Estimated by a model fitted to DFT

tetragonal SnO₂(101) with a rhombohedral Zr₃O(0001) overlayer was studied in surrogate r2SCAN+rVV10 (remark: this method failed a lab check: work of separation), where its work of separation equals 6.3 J/m².
Within surrogate r2SCAN+rVV10, Pm-3m BaMoO3(100) on Fm-3m Yb(100) is found to have a work of separation of 2.2 J/m².
cubic BP(110) with a δ-NbN(100) overlayer was studied in surrogate r2SCAN+rVV10 (remark: this method failed a lab check: work of separation), where its work of separation equals 2 J/m².
rhombohedral Bi(011̄2) with a β-Mo₂N(001) overlayer was studied in surrogate r2SCAN+rVV10, where its work of separation equals 1.7 J/m².
Within surrogate r2SCAN+rVV10, hexagonal Hf₂S(0001) with a cubic VN(100) overlayer is found to have a work of separation of 3.9 J/m².
tetragonal Nb₃Si(100) with a cubic MgAg(100) overlayer was studied in surrogate r2SCAN+rVV10, where its work of separation equals 2.4 J/m².
Within surrogate r2SCAN+rVV10, P-6m2 TaN(10-10) on I-42m Cu2CdGeTe4(110) (remark: this method failed a lab check: work of separation) is found to have a work of separation of 0.7 J/m².
Within surrogate r2SCAN+rVV10, cubic ScAl₃(111) with a cubic LaPb₃(110) overlayer is found to have a work of separation of 1.5 J/m².
Fm-3m CsF(100) on Fm-3m KBr(100) was studied in surrogate r2SCAN+rVV10, where its work of separation equals 0.2 J/m².
trigonal HfS₂(0001) with a hexagonal Mo₂GaC(101̄2) overlayer was studied in surrogate r2SCAN+rVV10 (remark: this method failed a lab check: work of separation), where its work of separation equals 1.1 J/m².
Within surrogate r2SCAN+rVV10, Im-3m W(110) on Immm Rb2PtS2(001) (remark: this method failed a lab check: work of separation) is found to have a work of separation of 0.5 J/m².
Cd(0001) on CaTiO₃(100) (orthorhombic perovskite structure) was studied in surrogate r2SCAN+rVV10 (remark: this method failed a lab check: a work of adhesion's change between two substrates), where its work of separation equals 0.5 J/m².
tetragonal LaCuOSe(102) with an orthorhombic LaRh(010) overlayer was studied in surrogate r2SCAN+rVV10 (remark: this method failed a lab check: work of separation), where its work of separation equals 1.3 J/m².
Within surrogate r2SCAN+rVV10, orthorhombic Ni₂Ge(001) with a cubic SrMg(110) overlayer is found to have a work of separation of 2.6 J/m².
rhombohedral Bi₂GeTe₄(0001) with a trigonal Ti₃O(0001) overlayer was studied in surrogate r2SCAN+rVV10 (remark: this method failed a lab check: work of separation), where its work of separation equals 1.9 J/m².
fcc Pt(111) with a WC-type ZrTe(112̄0) overlayer was studied in surrogate r2SCAN+rVV10, where its work of separation equals 3.5 J/m².